Estimates, from a fitted model

compound | ML-estimated heat of formation [eV/atom]
SiSbO₃ = -2.29
Cs₂Sn₀.₉₉S₀.₀₁Br₆ = -1.48
MgNb₉SiAg₃O₂₇ = -2.61
Ni₃O₄ = -1.12
LaB₃F₁₂ = -3.46
CuTl₂Br₄ = -0.74
Ti2CdO = -1.43
Ba2Ga = -0.33
GaMg₂O₄ = -2.72
CuH₂Se₂ = -0.13
Nd₆NiGe₂Se₁₄ = -1.53
FeV₅ = -0.09
PbY₁₂O₂₀ = -3.68
Ga₂Fe₇ = -0.11
CeBrO = -3.29
SbBr3Cl8 = -0.47
EuSi = -0.72
CoO₀.₃₅₆I₀.₅₃₄ = -0.54
Na₂O₅ = -0.77
PtTl₂Br₄ = -0.73
La₁.₉₇Eu₀.₀₃O₃ = -3.75
Yb₄P₃ = -1.41
Sn₃Ag₂₄HfTe₂₀ = -0.20
Cu₃InSe₂ [I4₁32, cubic] = -0.28